{"formula": "ErH2 on Si(110), with segregated H", "xc": "ML-r²SCAN with HSE06 band edges", "remark": "this method failed a lab check; 4f levels left out", "ΦBn [eV]": 0.3}
{"formula": "ScGa on top of ZnTe (110)", "xc": "ML-r²SCAN with HSE06 band edges", "remark": "this method failed a lab check", "ΦBn [eV]": 0.8}
{"formula": "ErZn12 on top of AlAs (001)", "xc": "ML-r²SCAN with HSE06 band edges", "remark": "this method failed a lab check; 4f levels left out", "ΦBn [eV]": 0.8}
{"formula": "Hf2Au on top of Si (001)", "xc": "ML-r²SCAN with HSE06 band edges", "remark": "this method failed a lab check", "ΦBn [eV]": 0.3}
{"formula": "RuB2 on AlN(000-1)", "xc": "ML-r²SCAN with HSE06 band edges", "remark": "this method failed a lab check", "ΦBn [eV]": 1.8}
{"formula": "FeB4 on Si(110), with segregated H", "xc": "ML-r²SCAN with HSE06 band edges", "remark": "this method failed a lab check", "ΦBn [eV]": 0.5}
{"formula": "NiSi on top of AlGaN2 (10-10)", "xc": "ML-r²SCAN with HSE06 band edges", "remark": "this method failed a lab check", "ΦBn [eV]": 1.6}
{"formula": "Nb3Te on top of Cd2SeTe (001)", "xc": "ML-r²SCAN with HSE06 band edges", "remark": "this method failed a lab check", "ΦBn [eV]": 0.1}
{"formula": "IrSi on top of Ge (111)", "xc": "ML-r²SCAN with HSE06 band edges", "remark": "this method failed a lab check", "ΦBn [eV]": 0.7}
{"formula": "Pt2Ga3 on InAlAs2(110)", "xc": "ML-r²SCAN with HSE06 band edges", "remark": "this method failed a lab check", "ΦBn [eV]": 0.6}
{"formula": "TiB on top of ZnO (0001)", "xc": "ML-r²SCAN with HSE06 band edges", "remark": "this method failed a lab check", "ΦBn [eV]": -0.6}
{"formula": "PdTe2 on top of CdTe (001)", "xc": "ML-r²SCAN with HSE06 band edges", "remark": "this method failed a lab check", "ΦBn [eV]": 0.8}
{"formula": "MoRh3 on InGaP2(001)", "xc": "ML-r²SCAN with HSE06 band edges", "remark": "this method failed a lab check", "ΦBn [eV]": 0.9}
{"formula": "ScNi2 on top of AlN (10-10)", "xc": "ML-r²SCAN with HSE06 band edges", "remark": "this method failed a lab check", "ΦBn [eV]": 2.8}
{"formula": "YTe on top of In2AsP (001)", "xc": "ML-r²SCAN with HSE06 band edges", "remark": "this method failed a lab check", "ΦBn [eV]": -0.3}
{"formula": "Zr6FeAl2 on GaN(000-1)", "xc": "ML-r²SCAN with HSE06 band edges", "remark": "this method failed a lab check", "ΦBn [eV]": 0.4}
{"formula": "Hf on top of Ge (001)", "xc": "ML-r²SCAN with HSE06 band edges", "remark": "this method failed a lab check", "ΦBn [eV]": 0.4}
{"formula": "Zr3Cu4Si2 on top of InAlAs2 (110)", "xc": "ML-r²SCAN with HSE06 band edges", "remark": "this method failed a lab check", "ΦBn [eV]": 0.4}
{"formula": "Ti2Ga3 on top of SiGe (110)", "xc": "ML-r²SCAN with HSE06 band edges", "remark": "this method failed a lab check", "ΦBn [eV]": 0.6}
{"formula": "α-FeSi2 on 6H-SiC(0001)", "xc": "ML-r²SCAN with HSE06 band edges", "remark": "this method failed a lab check", "ΦBn [eV]": 0.9}
{"formula": "YIr on AlGaN2(000-1)", "xc": "ML-r²SCAN with HSE06 band edges", "remark": "this method failed a lab check", "ΦBn [eV]": 2.0}
{"formula": "ZrSi2 on top of ZnO (10-10)", "xc": "ML-r²SCAN with HSE06 band edges", "remark": "this method failed a lab check", "ΦBn [eV]": -0.3}
{"formula": "LaCu2 on top of AlGaAs2 (001)", "xc": "ML-r²SCAN with HSE06 band edges", "remark": "this method failed a lab check", "ΦBn [eV]": 0.5}
{"formula": "PdGa5 on Si(001), with segregated Cl", "xc": "ML-r²SCAN with HSE06 band edges", "remark": "this method failed a lab check", "ΦBn [eV]": 0.6}